Values estimated by a neural network for real and hypothetical materials (not simulated directly)

Calculations on Ti2N on In2AsP(001) with ML-r2SCAN yield an interface energy of 0.48 J m-2.
Calculations on a-Mg0.83In0.09Pb0.08O1.045 with ML-r2SCAN (remark: a learned potential made the glass) yield a static relative permittivity of 11.9.
With ML-r2SCAN+D3, we obtain for a-Ga0.06Si0.07Te0.87 (remark: a learned potential made the glass) a predicted energy gap excluding band tails of 0.92 eV.
Calculations on GaNiP (Imm2) with ML-r2SCAN+rVV10, quasi-harmonic to first order yield a mean linear thermal expansion coefficient at 300 K from r2SCAN of 11.8 ×10⁻⁶ K⁻¹.
With ML-HSE06, we obtain for amorphous Si6S15Te79 (remark: a learned potential made the glass) a predicted energy gap excluding band tails of 1.30 eV.
Calculations on Ni4Sn3Sb9 (Cm) with ML-r2SCAN yield a predicted band gap of 0.00 eV.
With ML-HSE06, we obtain for a Si substitutional on As in Sr3As4 (Fdd2) (remark: further charges may be stable) a (+/0) thermodynamic transition level above the valence band edge of 0.25 eV.
Calculations on C9H21ClF3N3Si (R3c) with ML-r2SCAN+rVV10 yield an incompressibility of 13.0 GPa.
Calculations on P-6m2 MoP(0001) on Pnma MoO3(100) with ML-r2SCAN+rVV10 with HSE06 band edges (remark: this method failed a lab check) yield a Schottky barrier to the conduction band of 0.21 eV.
Calculations on a vanadium substitutional on W in Sr2CaWO6 (P2_1) with ML-r2SCAN with HSE06 band edges (remark: further charges may be stable) yield a (+/0) thermodynamic transition level above the valence band edge of 1.37 eV.
Calculations on the (11-21) surface of Sc2Ag2Sn2PtAu2 (P-62m) with ML-r2SCAN yield a surface energy γ of 1.01 J m-2.
With ML-r2SCAN, we obtain for Sr2Ga3Si2Rh (P1) an E_form of -0.57 eV per atom.